Calculated results with some random noise added

approximate hybrid DFT (HSE06) predicts that an oxygen vacancy adjacent to substitutional silicon on the hafnium site in o-HfO2 (space group Pca2_1) has a (-3/-2) thermodynamic transition level above the valence band edge of 4.87 eV.
approximate hybrid DFT (HSE06) predicts that Ga on Al's site next to Ti on Al's site in α-Al2O3 (space group R-3c) has a binding energy for (Ga_{Al}–Ti_{Al})^{0} formed from Ga_{Al}^{0} + Ti_{Al}^{0} (positive means attraction) of -0.44 eV.
approximate hybrid DFT (HSE06) predicts that substitutional vanadium on the silicon site adjacent to silicon on the carbon site in 4H-CSi has a binding energy for (Si_{C}–vanadium_{Si})^{+1} formed from Si_{C}^{0} + vanadium_{Si}^{+1} (positive means attraction) of 1.37 eV.
approximate hybrid DFT (HSE06) gives C on Si's site next to interstitial O in alpha-quartz SiO2 (space group P3221) (remark: C_Si–O_i(-2) is lower with its parts further apart) a binding energy for (C_{Si}–O_{i})^{-2} formed from C_{Si}^{0} + O_{i}^{-2} (positive means attraction) of 0.35 eV.
approximate hybrid DFT (HSE06) predicts that a gallium vacancy adjacent to substitutional hafnium on the gallium site in monoclinic Ga2O3 (remark: Hf_Ga–v_Ga can rearrange into a lower defect; v_Ga can rearrange into a lower defect) has a binding energy for (Hf_{Ga}–V_{Ga})^{0} formed from Hf_{Ga}^{+1} + V_{Ga}^{-1} (positive means attraction) of 0.72 eV.